{"compound": "CoPt (100)/AlSb (110)", "method": "ML-r2SCAN+rVV10 with HSE06 band edges", "remark": "this method failed a lab check", "Schottky barrier to the conduction band [eV]": 1.00}
{"compound": "P3121 Te(10-10) on Pbca HfO2(001)", "method": "ML-r2SCAN+rVV10", "remark": "this method failed a lab check", "W_sep [J/m^2]": 0.37}